Estimates, from a fitted model

For each compound: ML-estimated forbidden gap [eV]; ML-estimated mean atomic volume [Å³]; ML-estimated formation enthalpy [eV/atom]; ML-estimated high-frequency dielectric constant
Mg2SiSe4: 3.02 23.2 -1.12 5.5
Li2Sb0.8Co0.2: 0.88 18.05 -0.60 8
HC3O3Cl: 3.49 13.09 -0.40 2.9
DyMgAsO: 1.99 18.02 -2.30 7.3
BaSn0.96Fe0.04O3: 2.92 13.85 -2.56 4.3
RbDyMgS3 (Cmcm): 3.62 25.8 -1.97 4.3
KLiSSe0.04O3.96: 7.01 14.29 -2.12 2.2
K2Hg3S4: 2.53 26.3 -0.68 5.2
CuNiC4N3.9O0.1: 2.64 16.62 0.29 3.2
HoNi0.874Ga0.046Sb: 0.44 20.7 -0.91 14
CdSe0.21S0.79: 2.22 25.6 -0.77 5.4
Ba3CeTmSbO9: 3.31 15.66 -3.24 4.0
Tl2Co0.1Mn1.9O7: 1.62 11.21 -1.44 7.3
Ba2NiGe2O6Br2 (Cmce): 3.75 18.60 -2.24 3.2
Sb0.36Ga1.64Se0.3: 0.73 23.0 -0.21 17
Al2.48Fe0.52O4: 3.68 9.57 -3.17 3.1
Rb2PdO2 (P-3m1): 1.94 18.41 -1.21 4.2
Hf0.1Ge0.9Te2 (P-3m1): 0.33 29.8 -0.21 18
Cd3Co(SeO3)4: 3.69 14.58 -1.17 3.6
K3PSe2O2 (Pbca): 3.53 24.3 -1.77 3.1
Co3S2I2: 1.71 22.7 -0.42 6.7
K2Se0.95O0.05 (Fm-3m): 1.81 36.5 -1.32 3.1
LuNd(FeO3)2: 1.89 11.54 -2.82 5.3
Cs5CdNiCl9: 3.54 32.5 -1.90 2.7
Ga4GeSe7: 2.48 25.2 -0.69 6.9
Cl3MoNd3O6: 3.13 15.67 -3.03 4.3
Ti0.6Sn0.4O2 (Pa-3): 3.19 10.67 -2.71 5.6
Sb0.11Bi0.89SeI (Pnma): 1.34 32.2 -0.35 11
Sr2SmGa0.7Rh0.3Se5: 1.88 26.5 -1.78 6.1
Eu0.9Si0.2Se0.8Pt0.1: 1.21 27.6 -1.84 7.6
LiH3Se1.9Ge0.1O6: 4.97 10.88 -1.16 3.1
ScTa2BrO5: 1.20 14.22 -2.96 5.9